Estimates, from a fitted model

# ML-estimated volume per atom [Å³]; ML-estimated enthalpy of formation ΔH_f [eV/atom]; ML-estimated compression modulus [GPa]; ML-estimated total thermal conductivity [W/(m K)]; ML-estimated Debye temperature [kelvin]
tetragonal barium cadmium phosphide BaCd₄P₂ (P4₂/mnm) = 24.7, -0.44, 49, 1.01, 220
praseodymium magnesium cobalt oxide Pr₂MgCo₄O₁₀ = 10.59, -2.25, 170, 4.09, 480
Pb₀.₈₅Sn₀.₁₅Zr₀.₁₄Ti₀.₅₆Pd₀.₃O₃ = 13.15, -2.15, 90, 1.33, 310
Pd2H6C6N9Cl = 12.88, 0.15, 14, 2.30, 230
Ba4B2RuO9 = 15.16, -2.80, 76, 1.80, 310
Nb₅Ge₃O = 15.34, -0.87, 200, 10.2, 410
Ce₃Ge₃Br₂ = 26.3, -1.35, 53, 1.62, 230
strontium palladium oxide Sr₄PdO₆ = 14.64, -2.50, 110, 2.15, 400